# Estimates from a network trained on simulations for known or invented materials

NaHg2Ni4AlO8 (P2/m) | ML-r2SCAN+U | estimated energy gap 1.13 eV